Output of a DFT surrogate for possibly hypothetical materials (not calculations).

Formula	Method	Remark	Interface separation energy [J/m^2]
K(110) on SnO2-ended BaSnO3(001) (cubic perovskite structure)	ML-r2SCAN+rVV10	this method failed a lab check	1.39
Pb(001) in contact with SrMoO₄(001)	ML-r2SCAN+rVV10	this method failed a lab check	0.31
Zr(0001) in contact with ε-TaN-structured TaN(112̄0)	ML-r2SCAN+rVV10	this method failed a lab check	4.00
Ru(0001) in contact with HfC(001)	ML-r2SCAN+rVV10	this method failed a lab check	3.52
Sb(0001) on B-ended ZrB2(0001) (aluminium diboride structure)	ML-r2SCAN+rVV10	this method failed a lab check	1.60
Hf(0001) in contact with VSi₂(0001)	ML-r2SCAN+rVV10	this method failed a lab check	4.34
TiN(001) in contact with MoSi-terminated Mo₃Si(001)	ML-r2SCAN+rVV10	this method failed a lab check	2.28
Bi(0001) in contact with B-terminated TiB₂(0001)	ML-r2SCAN+rVV10	this method failed a lab check	1.45
Zn(0001) on Ti2N(111) (anti-rutile structure)	ML-r2SCAN+rVV10	this method failed a lab check	2.08
Re(0001) in contact with C-terminated Ti₃AlC(001)	ML-r2SCAN+rVV10	this method failed a lab check	4.36
Ta(110) in contact with N-terminated MoN(112̄0)	ML-r2SCAN+rVV10	this method failed a lab check	4.47
Sn(100) in contact with LiCl(001)	ML-r2SCAN+rVV10	this method failed a lab check	0.25